Machine-learning estimates, not calculations

| Compound | Theory | Remark | Work of separation [J/m²] |
|---|---|---|---|
| cubic antiperovskite K$_3$OI(100) with a body-centered cubic Na(110) overlayer | estimated r2SCAN+rVV10 | this method failed a lab check: work of separation | 0.44 |
| P4/nmm SrHBr(001) on Cmme Pb2OClF(001) | estimated r2SCAN+rVV10 | - | 0.49 |
| D8m W$_5$Si$_3$(101) with a hexagonal Tm(0001) overlayer | estimated r2SCAN+rVV10 | - | 3.78 |
| tetragonal ZnSnAs$_2$(110) with a cubic ScPt(110) overlayer | estimated r2SCAN+rVV10 | this method failed a lab check: work of separation | 1.93 |
| rhombohedral ZnTiO$_3$(0001) with a B2 NdZn(110) overlayer | estimated r2SCAN+rVV10 | this method failed a lab check: work of separation | 1.89 |
| Cmcm ZrSi2(001) on Cmce Bi2TeO6(010) | estimated r2SCAN+rVV10 | this method failed a lab check: work of separation | 3.02 |
| face-centered cubic Pd(111) with a tetragonal CoSn$_2$(100) overlayer | estimated r2SCAN+rVV10 | - | 2.9 |
| hexagonal Co(10$\bar{1}$1) with a cubic YPd$_3$(111) overlayer | estimated r2SCAN+rVV10 | - | 3.07 |
| rhombohedral Al$_4$C$_3$(0001) with a MAX-phase V$_2$GaC(0001) overlayer | estimated r2SCAN+rVV10 | this method failed a lab check: work of separation | 2.4 |
| P4/mmm CuAu(101) on C2/m Ni3Sn4(001) | estimated r2SCAN+rVV10 | - | 2.1 |
| Fm-3m Ca(110) on Fm-3m CsF(100) | estimated r2SCAN+rVV10 | this method failed a lab check: work of separation | 0.47 |
| cubic K$_2$O(111) with a B1 HoS(100) overlayer | estimated r2SCAN+rVV10 | this method failed a lab check: work of separation | 0.64 |
| cubic SrHg(111) with a hexagonal TiSe(10$\bar{1}$0) overlayer | estimated r2SCAN+rVV10 | - | 1.15 |
| Ca(111) on top of NbSi$_2$(0001) | estimated r2SCAN+rVV10 | this method has passed no lab check, and failed one on pairs that react | 2.29 |
| CuAu-type NbIr(100) with a hexagonal NiSb(10$\bar{1}$1) overlayer | estimated r2SCAN+rVV10 | - | 3.52 |
| hexagonal Nb$_2$AlC(0001) with a Mn5Si3-type Y$_5$Si$_3$(0001) overlayer | estimated r2SCAN+rVV10 | - | 3.71 |
| Ga(010) on top of KBr(001) | estimated r2SCAN+rVV10 | this method failed a lab check: a work of adhesion's change between two substrates | 0.33 |
| Pmn21 AgCd2GaS4(100) on Fm-3m MgO(100) | estimated r2SCAN+rVV10 | - | 0.44 |
| wolframite-type ZnWO$_4$(010) with a cubic Mo$_3$Ga(110) overlayer | estimated r2SCAN+rVV10 | this method failed a lab check: work of separation | 1.7 |
| cubic LaMg$_2$(100) with an orthorhombic Cr$_3$C$_2$(100) overlayer | estimated r2SCAN+rVV10 | - | 2.67 |
| cubic Cu$_3$NbSe$_4$(110) with an orthorhombic LaLuO$_3$(100) overlayer | estimated r2SCAN+rVV10 | - | 1.03 |
| B2 NdCd(111) with a hexagonal Ti$_2$GaC(0001) overlayer | estimated r2SCAN+rVV10 | - | 3.03 |
| I4/mmm Mn3Ga(001) on Fd-3m LaRu2(100) | estimated r2SCAN+rVV10 | - | 3.58 |
| hexagonal YSF(0001) with a FeSi-type PdGa(111) overlayer | estimated r2SCAN+rVV10 | this method failed a lab check: work of separation | 0.64 |
| orthorhombic ZrGe$_2$(001) with a body-centered cubic V(111) overlayer | estimated r2SCAN+rVV10 | - | 3.54 |
| Fm-3m Au(100) on C2/c SnNb2O6(100) | estimated r2SCAN+rVV10 | this method failed a lab check: work of separation | 0.82 |
| orthorhombic RuGa$_2$(001) with a monoclinic Sc$_2$Si$_2$O$_7$(010) overlayer | estimated r2SCAN+rVV10 | - | 1.12 |
| cubic TiC(100) with a cubic LaNi$_2$(110) overlayer | estimated r2SCAN+rVV10 | - | 2.79 |
| CrB-type NiB(010) with an orthorhombic Pd$_3$S(111) overlayer | estimated r2SCAN+rVV10 | - | 3.33 |
| Pm-3m BaSnO3(100) on P42/mnm GeO2(110) | estimated r2SCAN+rVV10 | - | 1.21 |
| trigonal HfSe$_2$(0001) with a body-centered cubic Li(111) overlayer | estimated r2SCAN+rVV10 | this method failed a lab check: work of separation | 1.26 |
| face-centered cubic Au(110) with a hexagonal Ti(10$\bar{1}$0) overlayer | estimated r2SCAN+rVV10 | - | 4.09 |